Task: estimate the ML-r²SCAN result for the Y₃Si/ZrO₂ interface (remark: a learned potential made the glass).
Answer: unrelaxed work of separation 4.37 J/m²

Q: What does ML-r²SCAN give for Hf3Ir on amorphous HfSiO4 (remark: a learned potential made the glass)?
A: The unrelaxed work of separation is 2.87 J/m².